Machine-learning estimates for materials that may not exist (not simulated directly):

At the ML-HSE06 level, amorphous Al36Y34Si20Ta10 oxide (remark: a learned potential made the glass) shows a predicted E_gap (incl. tail states) of 5.36 eV.

At the ML-HSE06 level, amorphous Al52La36Si6W6 oxide (remark: a learned potential made the glass) shows a predicted E_gap (incl. tail states) of 5.00 eV.

According to ML-HSE06, glassy Si0.78Y0.18Al0.04O1.37N0.34 (remark: a learned potential made the glass) has a predicted E_gap (incl. tail states) of 4.81 eV.

At the ML-r2SCAN+D3 level, amorphous Ge33Sb29Si15Se23 (remark: a learned potential made the glass) shows a predicted E_g (without band tails) of 1.16 eV.

At the ML-HSE06 level, amorphous Ge19Sb24Te32Se25 (remark: a learned potential made the glass) shows a predicted E_g (without band tails) of 1.48 eV.

At the ML-r2SCAN+D3 level, glassy Sb15Se70S15 (at.%) (remark: a learned potential made the glass) shows a predicted E_g (without band tails) of 1.28 eV.

At the ML-r²SCAN level, amorphous 91.9SiO$_{2}$–5.4Al$_{2}$O$_{3}$–2.7La$_{2}$O$_{3}$ (mol%) (remark: a learned potential made the glass) shows a predicted E_gap (incl. tail states) of 4.66 eV.

According to ML-r²SCAN, glassy Ta0.43Ge0.36Ti0.16Y0.05O1.41N0.52 (remark: a learned potential made the glass) has a predicted E_gap (incl. tail states) of 2.46 eV.

According to ML-r²SCAN, amorphous S58Mg42 oxynitride with 34% N (remark: a learned potential made the glass) has a predicted E_gap (incl. tail states) of 3.18 eV.

At the ML-r²SCAN level, amorphous S81Ti19 oxide (remark: a learned potential made the glass) shows a predicted E_gap (incl. tail states) of 2.70 eV.

At the ML-HSE06 level, glassy Si9As28Se63 (at.%) (remark: a learned potential made the glass) shows a predicted E_g (without band tails) of 2.41 eV.

According to ML-HSE06, glassy Si0.47Y0.46Ti0.07O1.4N0.25 (remark: a learned potential made the glass) has a predicted E_gap (incl. tail states) of 3.96 eV.